Learned estimates of DFT results

We ran ML-r2SCAN meta-GGA on Ca2MgCr2W2O14 [P-1] and found that its hole eff. mass is 10.9 m_e.
We ran ML-r²SCAN+rVV10 on CaGeTe2 [P-31m] and found that its hole eff. mass is 0.62 m_e.
When Ca2NF [R3m] is calculated with ML-r2SCAN meta-GGA, the hole eff. mass is 7.8 m_e.
We ran ML-r²SCAN+rVV10 on Mg4Se3Te [#129] and found that its hole eff. mass is 0.72 m_e.
When CsMnPO4·H2O [Pmn21] is calculated with ML-r²SCAN+U, the hole eff. mass is 16.7 m_e.
We ran ML-r2SCAN meta-GGA on O6P2Pb [#1] and found that its hole eff. mass is 2.98 m_e.
We ran ML-r²SCAN+rVV10 on GeSe5Sr4 [#79] and found that its hole eff. mass is 1.31 m_e.
We ran ML-r2SCAN meta-GGA on AuLaOSe [#129] and found that its hole eff. mass is 0.62 m_e.
When CO6SrTe [#167] is calculated with ML-r2SCAN meta-GGA, the hole eff. mass is 8.1 m_e.
When CuBr2·4H2O [#14] is calculated with ML-r²SCAN+rVV10, the hole eff. mass is 4.7 m_e.
We ran ML-r²SCAN+rVV10 on NaInSnTeSe6 [C2] and found that its hole eff. mass is 0.87 m_e.
When BaO7Si2Zr [#14] is calculated with ML-r2SCAN meta-GGA, the hole eff. mass is 5.7 m_e.
When Br7Ca2KRb2 [#139] is calculated with ML-r²SCAN+rVV10, the hole eff. mass is 4.0 m_e.
When C13H11ClO3S [#2] is calculated with ML-r²SCAN+rVV10, averaged at 300 K, the mean hole effective mass mh* is 9.4 m_e.
We ran ML-r2SCAN meta-GGA on TlAl(SO4)2 [P-3m1] and found that its hole eff. mass is 3.5 m_e.
When Nb3O10Ru [#139] is calculated with ML-r2SCAN meta-GGA, the hole eff. mass is 2.22 m_e.